Q: What does ML-r2SCAN give for AgPd4Pt2Au2 (space group I-42m)?
A: The Drude plasma frequency is 4.74 eV.

Q: What does ML-HSE06 give for monoclinic K3Rb2Sc5Te10Se4 (space group C2/m)?
A: The estimated band gap is 0.92 eV.

Task: estimate the ML-r2SCAN+U result for triclinic Ag8Mn7SnO16 (space group P-1).
Answer: shear modulus 33.5 GPa

Task: estimate the ML-r2SCAN result for orthorhombic Hf2Te (space group Pnma).
Answer: Drude plasma frequency 2.47 eV